Machine-learning estimates, not calculations

{"compound": "monoclinic ZrO2", "space_group": "#14", "system": "(In_Zr–I_O) defect complex", "method": "ML-predicted HSE06", "remark": "shallow levels aren't counted", "transition level above valence band (+2/0) [eV]": 0.99}